| Compound | Space group | Method | Result |
|---|---|---|---|
| Zr₃Ni₄Al₂ | C2/m, No. 12 | ML-DFT (r2SCAN) | formation energy -0.53 eV/atom |
| amorphous Ge₃₄As₁₁Sb₁₀Se₄₅ | - | an ML model of a learned potential | density 4.75 g/cm³ |